# Surrogate-model predictions for possibly hypothetical materials (not simulated directly)

BaHf(PO4)2 (P1); ML-r2SCAN; hole effective mass m_h*: 8.1 m_0
Ac2O8Si2Sr (R32); ML-r2SCAN+rVV10; hole effective mass m_h*: 3.6 m_0
CuF8Na2Pu (I222); ML-r2SCAN; hole effective mass m_h*: 24.6 m_0
FOPu (P4/nmm); ML-r2SCAN; hole effective mass m_h*: 18.6 m_0
Ca3O12V5 (R-3c); ML-r2SCAN; hole effective mass m_h*: 7.9 m_0
C4H10Rb2O12P4Zn2 (P-1); ML-r2SCAN+rVV10; hole effective mass m_h*: 11.6 m_0
Br9Cs3K3RbTl2 (P21); ML-r2SCAN+rVV10; hole effective mass m_h*: 4.0 m_0
In2O12Te3 (R-3); ML-r2SCAN; hole effective mass m_h*: 11.4 m_0
ordered TlRb0.5K0.5TeO3 (P-3m1); ML-r2SCAN; hole effective mass m_h*: 1.69 m_0
Ba3GaAsO7 (I4mm); ML-r2SCAN+U; hole effective mass m_h*: 1.89 m_0
BeCaLa2O7Sn (R3); ML-r2SCAN; hole effective mass m_h*: 2.36 m_0
AcAuSTe2Y (Cmcm); ML-r2SCAN+rVV10; hole effective mass m_h*: 0.69 m_0
ordered Mg0.75Zn0.25Te (P-43m); ML-r2SCAN+rVV10; hole effective mass m_h*: 0.86 m_0
Ca3SnO4 (P21/c); ML-r2SCAN; hole effective mass m_h*: 0.79 m_0
SeSrTeZn (P3m1); ML-r2SCAN+rVV10; hole effective mass m_h*: 0.63 m_0
GaS2Tl (I4/mcm); ML-r2SCAN+rVV10; hole effective mass m_h*: 0.59 m_0